Estimates for ideal, clean interfaces

| Crystal | Functional | Remark | Ideal work of separation (W_sep) [J/m^2] |
|---|---|---|---|
| cubic Ag(111)/cubic Sr3SnO(100) interface | ML-estimated r2SCAN+rVV10 | - | 1.52 |
| cubic Ac(111)/hexagonal CdBr2(0001) interface | ML-estimated r2SCAN+rVV10 | this method failed a lab check: work of separation | 0.74 |